Provenance: each value below was estimated by a machine-learned model emulating the named method, and none was calculated or measured. Some random noise has been added.

When the Bi-on-N substitution adjacent to a single S atom replacing N in wurtzite GaN (remark: all defects neutral) is treated with ML-HSE06, the pairwise binding energy is about 0.3 eV.
Evaluating the defect binding energy (pair and separate parts all uncharged, positive means bound) for P substituting for Ge in the first coordination shell of a single Nb atom replacing Ge in Ge with ML-HSE06 gives 1.38 eV.
Note that the ML-HSE06 binding energy (neutral pair relative to its separate neutral parts, positive if bound) for Mo at a site normally held by Si adjacent to one Ge atom in place of a host Si atom in silicon is 0.1 eV.
ML-r2SCAN predicts the relaxed work of separation (impurity left on the energetically preferred surface) for Ta(110) on YTaO4(010) (M′-fergusonite structure) with F at a dose of 1.0e15 cm^-2 between them (remark: not checked against measurements) to be 0.45 J/m2.
We consider Au(111) on HfN(110) (rock salt structure) with O at an areal density of 5.5 nm^-2 between them (remark: not checked against measurements), for which the ML-r2SCAN impurity-modified work of separation is 0.6 J/m2.
As for the 1NN complex of interstitial S with Pd at an interstitial site in AlN (P63mc), the neutral binding energy (referenced to the two isolated neutral defects, positive if pairing is favoured) with ML-HSE06 comes out at about 3.7 eV.
With exchange and correlation described by ML-HSE06, the total binding energy (neutral cluster relative to all its separate neutral parts, positive if bound) for the dopant-decorated vacancy NSiV in Ge (Fd-3m) is 1.6 eV.
ML-HSE06 | the first-neighbour pair formed by one H atom in place of a host S atom and Sb at a site normally held by S in zinc-blende ZnS | neutral binding energy (referenced to the two isolated neutral defects, positive if pairing is favoured) | 0.8 eV
Our ML-r2SCAN+rVV10 estimate of the work of separation after relaxation for the Pt(001)/delafossite-type PtCoO2(11-20) interface with 5.8 atoms of C per square nanometre (remark: this method has passed no lab check, and failed one on pairs that react) is 2.11 J/m2.
The ML-r2SCAN functional places the relaxed separation energy per unit area for Ta-ended CuAl2-type Ta2B(001) covered first with Cl at an areal density of 8.5 nm^-2 and then with Sc(0001) (remark: not checked against measurements) at about 0.5 J/m2.
The ML-HSE06 number for the defect binding energy (pair and separate parts all uncharged, positive means bound) of one Mn atom in place of a host Si atom and Bi on the N sublattice side by side in Si3N4 (P63/m) is about 2.5 eV.
When substitutional F on the Ge site and F occupying one Ge site on neighbouring sites in SiGe (F-43m) (remark: all defects neutral) is treated with ML-HSE06, the defect-defect binding energy is 1.7 eV.
If ML-r2SCAN is used for the H_i defect where amorphous Sc0.8Y0.2O1.5 meets Si(001) (remark: an idealized interface; a learned potential made the glass), the resulting solute segregation energy (energy with the dopant at its preferred interface site less that with it in the semiconductor) is -0.3 eV.
The value we adopt for the ML-HSE06 pair binding energy (neutral charge states, negative if unbound) of one Zn atom in place of a host Ge atom and one Zn atom in place of a host Ge atom in adjacent positions in the SiGe, ordered as zinc blende (the real alloy is random) lattice is 0.7 eV.
For reference, the ML-r2SCAN segregation energy (energy change on moving the dopant from inside the semiconductor to its most stable interface site) for interstitial vanadium at the interface between ZrGe2 and SiGe(001) (remark: an idealized interface) is -2.41 eV.
At the ML-r2SCAN level, the energy of segregation (dopant at the optimal interface site minus dopant in the semiconductor) for an extra Cl atom between lattice sites at the interface of Ge(111) with an overlayer of NiSi (remark: an idealized interface) is -2.81 eV.
Our ML-HSE06 estimate of the neutral complex binding energy for Al on the Ge sublattice paired with an interstitial C atom at nearest-neighbour distance in rutile GeO2 is 1.9 eV.
